ML estimates for materials that may not exist

ML-GGA-PBEsol predicts that SeMn2 (space group Immm) has an electron-phonon resistivity at 300 K of 77 micro-ohm cm.